Rough figures, taken from calculations and perturbed at random

## monoclinic HfO2, W on the Hf site beside a Sr atom occupying a Hf site
approximate HSE06 results
charge transition level (0/-1) below the conduction band minimum: 2.46 eV

## zinc-blende GaP, phosphorus vacancy beside cadmium in place of one gallium atom
approximate HSE06 results
transition level below conduction band (-1/-2): 0.56 eV

## zinc-blende InP, Se on P's site next to Sn on In's site
approximate HSE06 results
+1/0 thermodynamic level below the CBM: -0.02 eV

## BN (space group F-43m), substitutional C on the B site next to the B vacancy
approximate HSE06 results
depth of the -1/-2 level below the CBM: 2.42 eV

## HfZrO4 (space group Pc), La on Zr's site next to N on O's site, an ordered alloy
approximate HSE06 results
depth of the +2/+1 level below the CBM: 3.74 eV

## β-Ga2O3, Zr substituting for Ga beside substitutional Ti on the Ga sublattice
approximate HSE06 results
CBM-referenced depth of ε(+2/+1): 0.99 eV

## fluorite CaF2, F vacancy
approximate HSE06 results
charge transition level (0/-1) below the conduction band minimum: 0.75 eV

## 4H-SiC, interstitial C with Ti occupying one Si site as its nearest neighbour
approximate HSE06 results
energy of the 0/-1 transition below the conduction band bottom: 1.08 eV

## α-quartz SiO2, C on Si's site next to a vacancy of O
approximate HSE06 results
remark: C_Si–v_O(+2) may not be converged; C_Si–v_O(0) may not be converged; C_Si–v_O(0) has rearranged away from the named sites
ε(+2/0) measured down from the conduction band edge: 4.64 eV

## β-Si3N4, Al_Si-Al_Si complex
approximate HSE06 results
distance of the 0/-1 level below the conduction band: 4.69 eV

## bixbyite In2O3, nearest-neighbour configuration of N on the O sublattice and the Ge_In substitutional defect
approximate HSE06 results
E_C − ε(+3/0): 0.78 eV

## bixbyite Sc2O3, N on O's site next to a vacancy of Sc
approximate HSE06 results
transition level below conduction band (+4/+2): 4.78 eV